ML estimates for possibly hypothetical materials (not simulated directly)

With ML-r²SCAN, we obtain for CuPt₅Si₂ (space group P-3m1, trigonal) a volume-normalised absorption cross-section of a small spherical particle in water over 400–700 nm of 17 μm²/μm³.
With ML-r²SCAN, we obtain for Cu₃Ir₃NSc₈ (space group I4mm, tetragonal) a volume-normalised absorption cross-section of a small spherical particle in water over 400–700 nm of 17 μm²/μm³.
With ML-r²SCAN, we obtain for NaLi3Cu2Sn2 (space group I-42d) a volume-normalised absorption cross-section of a small spherical particle in water over 400–700 nm of 24 μm²/μm³.
With ML-r²SCAN, we obtain for P₂Sb₃Sc₆Te (space group C2/m, monoclinic) a volume-normalised absorption cross-section of a small spherical particle in water over 400–700 nm of 12 μm²/μm³.
With ML-r²SCAN, we obtain for Cu₂PtZr₆ (space group P-62m, hexagonal) a volume-normalised absorption cross-section of a small spherical particle in water over 400–700 nm of 15 μm²/μm³.
Calculations on GaLaSb₂ (space group C222₁, orthorhombic) with ML-r2SCAN+rVV10 yield a volume-normalised absorption cross-section of a small spherical particle in water over 400–700 nm of 11 μm²/μm³.
With ML-r²SCAN, we obtain for AuCuSn (space group P31m, trigonal) a volume-normalised absorption cross-section of a small spherical particle in water over 400–700 nm of 14 μm²/μm³.
With ML-r²SCAN, we obtain for B₄LaNb (space group P6/mmm, hexagonal) a volume-normalised absorption cross-section of a small spherical particle in water over 400–700 nm of 13 μm²/μm³.
With ML-r²SCAN, we obtain for Rh2GeSn4 (space group C2/m) a volume-normalised absorption cross-section of a small spherical particle in water over 400–700 nm of 12 μm²/μm³.
Calculations on Ir₂NiSn₄ (space group R-3m, rhombohedral) with ML-r²SCAN yield a volume-normalised absorption cross-section of a small spherical particle in water over 400–700 nm of 16 μm²/μm³.
With ML-r²SCAN, we obtain for BiIn₄Na (space group C2/m, monoclinic) a volume-normalised absorption cross-section of a small spherical particle in water over 400–700 nm of 9 μm²/μm³.
Calculations on Ag₁₃Au₂FeRuY (space group Cm, monoclinic) with ML-r²SCAN yield a volume-normalised absorption cross-section of a small spherical particle in water over 400–700 nm of 20 μm²/μm³.
Calculations on Mn₉Pd₁₀Sb₃Sr₂Tl (space group P-4m2, tetragonal) with ML-r2SCAN+rVV10 yield a volume-normalised absorption cross-section of a small spherical particle in water over 400–700 nm of 17 μm²/μm³.
Calculations on Ga₂MoSc₂W₃ (space group P3m1, trigonal) with ML-r²SCAN yield a volume-normalised absorption cross-section of a small spherical particle in water over 400–700 nm of 11 μm²/μm³.
With ML-r²SCAN, we obtain for CaHfPdRh (space group Amm2, orthorhombic) a volume-normalised absorption cross-section of a small spherical particle in water over 400–700 nm of 20 μm²/μm³.
Calculations on Ni₂SbSn₂ (space group C2/m, monoclinic) with ML-r²SCAN yield a volume-normalised absorption cross-section of a small spherical particle in water over 400–700 nm of 14 μm²/μm³.